Estimates, from a fitted model

Columns: ML-estimated energy of formation [eV/atom]; ML-estimated characteristic Debye temperature [K]
P4H2Pb16O27 is -1.61 200
In6Si2O13 is -2.24 440
intermetallic V$_{8}$Ti is -0.05 380
intermetallic InPt is -0.55 230
calcium mercury bismuth oxide (CaHgBi$_{4}$O$_{8}$) is -1.42 220
Li2PbS3 (C2/c) is -0.87 230
intermetallic Ho$_{3}$MnIn$_{9}$Sn$_{2}$ is -0.39 200
intermetallic VAu$_{3}$ (I4/mmm) is -0.02 190
NbI$_{3}$ (niobium triiodide) is -0.63 140
sodium zinc hydride (NaZnH$_{3}$) is -0.17 360
PrIr4Sb12 is -0.46 250
strontium cerium sulfide (SrCeS$_{3}$) is -2.27 270
K(CuTe)$_{2}$ is -0.49 180
BiCl (bismuth monochloride) is -0.64 120
SN$_{3}$ (Imma) is 0.67 220
strontium gadolinium hafnium fluoride (SrGdHfF$_{9}$) is -4.19 300
potassium gold yttrium oxide (KAu$_{0.95}$Y$_{0.05}$O$_{2}$) is -1.02 230
rubidium rhenium bromide (Rb$_{2}$ReBr$_{6}$) is -1.23 120
intermetallic Y$_{3}$Cu$_{4}$ is -0.27 220
praseodymium silicide (Pr$_{3}$Si$_{4}$) is -0.79 350
intermetallic YSr$_{2}$ is 0.04 160
intermetallic Y$_{5}$Ru$_{4}$ is -0.34 250
Rb$_{0.8}$Li$_{0.2}$BrO$_{2}$F$_{2}$ is -1.17 190
barium zinc oxide (Ba$_{3}$Zn$_{2}$O$_{5}$) is -2.50 310